Estimates for ideal, clean interfaces

compound, functional, remark, work of separation W_sep [J m⁻²]
P-3m1 Ag2F(01-11) on Pm-3m TmIn3(110), ML-r2SCAN+rVV10, -, 2.29
P-6m2 MoC(10-10) on Pnnm CrB4(100), ML-r2SCAN+rVV10, -, 5.47
tetragonal Mo3B2 (100) on a cubic TiRu (100) substrate, ML-r2SCAN+rVV10, -, 5.92
Al(001) on NaCl(110) (rock salt structure), ML-r2SCAN+rVV10, this method failed a lab check: a work of adhesion's change between two substrates, 0.33
cubic Co (100) on a cubic CuS2 (100) substrate, ML-r2SCAN+rVV10, -, 3
cubic TiC (100) on a cubic InSb (110) substrate, ML-r2SCAN+rVV10, this method failed a lab check: work of separation, 0.71
hexagonal Zr (0001) on a hexagonal BaAgP (11-20) substrate, ML-r2SCAN+rVV10, this method failed a lab check: work of separation, 2.2
tetragonal InGaAs2 (100) [zincblende (110)] on an orthorhombic FeP2 (101) substrate, ML-r2SCAN+rVV10, -, 1.31
cubic NdS (100) on an orthorhombic OsAs2 (101) substrate, ML-r2SCAN+rVV10, this method failed a lab check: work of separation, 1.86
Pb (001) on top of SiC (11−20) (4H type), ML-r2SCAN+rVV10, this method failed its lab check, 1.31
tetragonal AlGaAs2 (100) [zincblende (110)] on an orthorhombic YScO3 (100) substrate, ML-r2SCAN+rVV10, -, 1.91
hexagonal Ru (0001) on a hexagonal LiPd (10-10) substrate, ML-r2SCAN+rVV10, -, 3.68
orthorhombic BaZnOS (010) on a tetragonal LaOF (100) substrate, ML-r2SCAN+rVV10, -, 0.53
AgMg (110) on top of rock salt-type BaO (001), ML-r2SCAN+rVV10, this method failed a lab check: a work of adhesion's change between two substrates, 0.84
monoclinic InTaO4 (110) on a hexagonal CaAgAs (10-10) substrate, ML-r2SCAN+rVV10, -, 1.47
cubic CuAu3 (110) on a hexagonal TlInS2 (10-12) substrate, ML-r2SCAN+rVV10, this method failed a lab check: work of separation, 1.3
cubic Co2FeSi (110) on an orthorhombic Na2PtO2 (001) substrate, ML-r2SCAN+rVV10, this method failed a lab check: work of separation, 1.14
cubic PtAl (111) on a cubic Cu (111) substrate, ML-r2SCAN+rVV10, -, 3.21
orthorhombic Cu2SnTe3 (101) on a trigonal HfSe2 (0001) substrate, ML-r2SCAN+rVV10, this method failed a lab check: work of separation, 0.31
hexagonal Be (0001) on a cubic K2Se (111) substrate, ML-r2SCAN+rVV10, this method failed a lab check: work of separation, 0.44
P6/mmm YB2(10-11) on P-4m2 Ga2AsP(100) [zincblende (110)], ML-r2SCAN+rVV10, this method failed a lab check: work of separation, 2.03
rhombohedral KLaO2 (0001) on a monoclinic PbTi3O7 (001) substrate, ML-r2SCAN+rVV10, -, 0.6
Pm-3m LaSn3(111) on Cmcm TiSi2(010), ML-r2SCAN+rVV10, -, 2.15
Fm-3m Yb(111) on P3221 SiO2(01-11), ML-r2SCAN+rVV10, this method failed a lab check: work of separation, 2.33